Values estimated by a neural network for materials that may not exist.

compound; symmetry; system; theory; remark; result
Ag₃NbS₄; P4̄3m; (110) face, from the bulk band edges; ML-r²SCAN+rVV10; -; ionization energy 4.91 eV
Co(0001) on B-ended W2B(001) (CuAl2 structure); -; -; ML-r²SCAN+rVV10; this method failed a lab check; separation work 4.55 J/m2
RhSn₂ contact on O-terminated diamond(111); -; -; ML-r²SCAN with HSE06 band edges; this method failed a lab check; φBn 4.19 eV
monolayer PtSe2 on TiC(100); -; -; ML-r²SCAN+rVV10 with HSE06 band edges; this method failed a lab check; φBn 0.65 eV
ScAl₇P₈; Cm; -; ML-DFT (r2SCAN); -; orientation-averaged linear expansion coefficient α(300 K) 3.5 10⁻⁶/K
PdPt₇Bi₂P₂; I4/mmm; -; ML-DFT (r2SCAN); -; ΔHf -0.36 eV atom⁻¹
CdSi3P8Os2Au2; P3; -; ML-DFT (r2SCAN); -; bulk modulus K 134 GPa
TiFe contact on Si(111); -; -; ML-DFT (r2SCAN); -; specific interfacial energy 0.56 J/m2
Pd2Cd3; C2/m; -; ML-r²SCAN+rVV10; -; elastic shear modulus 31.7 GPa
MgP₄O₆Cl₁₀; P1̄; -; ML-r²SCAN, quasi-harmonic to first order; -; average linear CTE at 300 K (r2SCAN) 26.9 10⁻⁶/K
glassy Ta–Hf–Si–O (21.7 at.% Ta, 5.6 at.% Hf, 2.4 at.% Si and 70.3 at.% O); -; -; ML-r²SCAN with HSE06's shift; "a learned potential made the glass; this method failed a lab check"; predicted Tauc gap energy ET 4.78 eV
Ga₀.₀₆₂₅Al₀.₉₃₇₅As/In₀.₆₈₇₅Ga₀.₃₁₂₅As₀.₅P₀.₅, (110) orientation, at the in-plane lattice constant of GaAs; -; -; ML-HSE06 with spin–orbit coupling; this method failed a lab check; valence-band edge of Al₀.₉₃₇₅Ga₀.₀₆₂₅As above that of In₀.₆₈₇₅Ga₀.₃₁₂₅As₀.₅P₀.₅ -0.51 eV
Ti3Pd5 on H-terminated diamond(110); -; -; ML-r²SCAN with HSE06 band edges; this method failed a lab check; φBn 4.81 eV
amorphous Al83P12Ge5 oxide; -; -; ML-r²SCAN+rVV10; a learned potential made the glass; formation energy -3.02 eV atom⁻¹
a-HfO₂–largely disordered Sc₃Ni interface, with 4.5 interfacial O atoms per nm²; -; -; ML-DFT (r2SCAN); a learned potential made the glass; unrelaxed Wad 4.05 J/m2
V(NH₃)₃F₃; P2₁/c; -; ML-r²SCAN+U+rVV10; -; ΔHf -1.14 eV atom⁻¹